## La2 Sn1 Te7 (Cmmm)
ML-r2SCAN meta-GGA results
imaginary part of the interband dielectric function at 1.5 eV: 7.9

## Fe1 Ir3 V2 (P-3m1)
ML-r2SCAN meta-GGA results
imaginary part of the interband dielectric function at 1.5 eV: 41.3

## Ir9 Nb2 V1 (P4/mmm)
ML-r2SCAN meta-GGA results
imaginary part of the interband dielectric function at 1.5 eV: 41.0

## Au1 Mg3 Mo12 (I4_1/acd)
ML-r2SCAN meta-GGA results
imaginary part of the interband dielectric function at 1.5 eV: 40.1

## Ag1 Hf5 Th3 (P-62m)
ML-r2SCAN meta-GGA results
imaginary part of the interband dielectric function at 1.5 eV: 36.0

## RuZn3Au2 (C2/c)
ML-r2SCAN meta-GGA results
imaginary part of the interband dielectric function at 1.5 eV: 27.2

## In1 Se1 Zr1 (P4/nmm)
ML-r²SCAN+rVV10 results
imaginary part of the interband dielectric function at 1.5 eV: 12.4

## Hf3PtSi3 (C2/m)
ML-r2SCAN meta-GGA results
imaginary part of the interband dielectric function at 1.5 eV: 23.2

## In3 Ni4 Sr2 (Cmce)
ML-r2SCAN meta-GGA results
imaginary part of the interband dielectric function at 1.5 eV: 19.4

## Co1 Mg2 Rh12 Zn5 (P4/mmm)
ML-r2SCAN meta-GGA results
imaginary part of the interband dielectric function at 1.5 eV: 32.2

## Mg7Ag3 (C2/m)
ML-r2SCAN meta-GGA results
imaginary part of the interband dielectric function at 1.5 eV: 31.3

## Ca3NiIrPdAl3 (P-6)
ML-r2SCAN meta-GGA results
imaginary part of the interband dielectric function at 1.5 eV: 18.8

## Ca2 Fe1 In2 La10 Rh3 (C2/m)
ML-r2SCAN meta-GGA results
imaginary part of the interband dielectric function at 1.5 eV: 23.0

## In3 La2 Rh4 (Cmce)
ML-r2SCAN meta-GGA results
imaginary part of the interband dielectric function at 1.5 eV: 26.2

## Al1 Pd1 Zn6 (P4/mmm)
ML-r2SCAN meta-GGA results
imaginary part of the interband dielectric function at 1.5 eV: 27.6

## Al1 Bi1 Ge1 (P-6m2)
ML-r²SCAN+rVV10 results
imaginary part of the interband dielectric function at 1.5 eV: 30.5

## Ga5 Ru2 Sr1 V21 (P-4m2)
ML-r2SCAN meta-GGA results
imaginary part of the interband dielectric function at 1.5 eV: 38.2

## YCuAu4Ga2 (R-3m)
ML-r2SCAN meta-GGA results
imaginary part of the interband dielectric function at 1.5 eV: 23.5

## Ga1 Ni3 Pb4 Zn2 (C2/m)
ML-r2SCAN meta-GGA results
imaginary part of the interband dielectric function at 1.5 eV: 30.3

## Y2ZrInRe2 (R-3m)
ML-r2SCAN meta-GGA results
imaginary part of the interband dielectric function at 1.5 eV: 26.0

## P4 S1 Ti1 (Immm)
ML-r2SCAN meta-GGA results
imaginary part of the interband dielectric function at 1.5 eV: 12.2

## Ni1 Pt1 Sr1 Zn1 (Pmmm)
ML-r2SCAN meta-GGA results
imaginary part of the interband dielectric function at 1.5 eV: 23.8

## Ca1 La1 Te2 (R-3m)
ML-r²SCAN+rVV10 results
imaginary part of the interband dielectric function at 1.5 eV: 1.82

## La2YLiSb4 (P2/m)
ML-r²SCAN+rVV10 results
imaginary part of the interband dielectric function at 1.5 eV: 10.2